Q: What does ML-r2SCAN give for NdTiNbO6 [P1]?
A: The effective LO phonon energy ħω_LO is 74.1 meV.

Task: estimate the ML-r2SCAN result for Ca3K2O10Si3 [P-1, #2].
Answer: effective LO phonon energy ħω_LO 56.3 meV

Q: What does ML-r2SCAN give for GdO24Sc15 [Pm, #6]?
A: The effective LO phonon energy ħω_LO is 79.3 meV.

Task: estimate the ML-r2SCAN result for Ag3FS [R3, #146].
Answer: effective LO phonon energy ħω_LO 22.9 meV

Q: What does ML-r2SCAN give for Ge12Nb4O27Rb4S9 [P-6c2, #188]?
A: The effective LO phonon energy ħω_LO is 47.1 meV.

Q: What does ML-r2SCAN give for Na5Tb4Sn4O16F [I-4]?
A: The effective LO phonon energy ħω_LO is 52.7 meV.

Q: What does ML-r²SCAN+rVV10 and r²SCAN give for AsBe4P3S12 [Pccm, #49]?
A: The effective LO phonon energy ħω_LO is 48.2 meV.

Q: What does ML-r2SCAN give for LaO6SmY2 [Imm2, #44]?
A: The effective LO phonon energy ħω_LO is 64.1 meV.